Compound & Space group & Method & Estimated VBM–CBM gap [eV] \\
\hline
LiCo2SO6 & P1 & ML-HSE06 & 2.22 \\
Tl2Cu2US4 & C2/m & ML-HSE06 & 1.75 \\
Ga7H6ClNRh & P21/c & ML-HSE06 & 0.99 \\
Na3LiHf8Ta12Hg4Bi8 & P4mm & ML-HSE06 with spin-orbit coupling & 0.00 \\